These calculated values have been blurred a little, so none is exact.

The short answer is that the approximate HSE06+SOC band offset CBM(GaAs0.1875Sb0.8125) − CBM(GaAs0.5Sb0.5) for the GaSb0.5As0.5/GaSb0.8125As0.1875 interface, pseudomorphic on InP(001) is about 0.09 eV.
Note that the approximate r2SCAN formation energy of a vacancy for Mo migration by the vacancy mechanism in Au (Fm-3m, fcc, on Au's site, paired with a vacancy of Au) is about 0.48 eV.
Turning to a Cu_Ga-N_As pair in zincblende GaAs, the approximate HSE06 (1-/2-) double acceptor level below the conduction band amounts to about 0.46 eV.
We report the approximate r2SCAN+rVV10 with HSE06 band edges band offset VBM(PtSe2) − VBM(Mo0.25W0.75Se2) for the 2D heterostructure W0.75Mo0.25Se2/PtSe2 (remark: this method failed a lab check: barrier for holes) as -0.01 eV.
At the approximate r2SCAN level, the interfacial segregation energy relative to bulk GaAs for the Al0.25Ga0.75As/GaAs(001) heterostructure with an interfacial As atom replaced by Bi (0.78×10¹⁴ per cm²) is about 0.02 eV.
Checked the approximate r2SCAN 3D migration barrier for diffusion of interstitial Ar in Ge (Fd-3m, diamond-cubic, net charge 0) and got about 1.40 eV.
